# Learned estimates of DFT results for real and hypothetical materials (not first-principles results)

| compound | space group | case | method | remark | result |
|---|---|---|---|---|---|
| Ba2NiZnO | P2/c | - | ML-r2SCAN | - | predicted band gap E_g 0.0 eV |
| AgNi(SeO4)F | P-1 | - | ML-r²SCAN+U | - | modulus of rigidity 24 GPa |
| Sc2SnSe4 | Fd-3m | interstitial Se, in the growth that favours it most | ML-r²SCAN+rVV10 with HSE06 band edges | further charges may be stable | formation energy with the Fermi level at midgap 0.8 eV |
| Si9Ge3Se16S8 | P222_1 | As substitutional on Ge | ML-r²SCAN+rVV10 with HSE06 band edges | further charges may be stable | charge-state transition level (+/0) referenced to the VBM 1.2 eV |
| V(110) on TeO2(100) (paratellurite structure) | - | - | ML-r²SCAN+rVV10 with HSE06 band edges | - | n-SBH 1.7 eV |
| glassy Si23.7Ti9.6Sc3.7O44N18.9 | - | - | ML-r2SCAN | a learned potential made the glass | predicted electronic gap counting tail states 2.1 eV |
| melt-quenched amorphous iron-aluminum-molybdenum-cobalt (50 at.% Fe, 22 at.% Al, 17 at.% Mo and 11 at.% Co) | - | - | ML-r2SCAN | a learned potential made the glass | E_form 0.1 eV atom⁻¹ |
| BaSrPtAg | F-43m | - | ML-r²SCAN+rVV10, quasi-harmonic to first order | - | r²SCAN orientation-averaged coefficient of linear thermal expansion at 300 K 18 ×10⁻⁶ K⁻¹ |
| PbHf0.25Sn0.75O3/LaAl0.5Y0.5O3 heterostructure (substrate: BaSn0.5Ge0.5O3(001)) | - | - | an ML model of a dielectric-dependent hybrid + spin-orbit coupling | this method failed a lab check | barrier height for holes going from PbHf0.25Sn0.75O3 to LaAl0.5Y0.5O3 0.6 eV |
| amorphous Sb36Ge10Si54 | - | - | ML-r²SCAN+D3 | a learned potential made the glass | predicted band gap (tail states excluded) 1.3 eV |
| pyrochlore Er2Pt2O7 | - | - | ML-r2SCAN | - | m_h* 1.7 mₑ |
| Hf3Al4Ni6Sn2Au5 | R-3m | - | ML-r2SCAN | - | modulus of rigidity 46 GPa |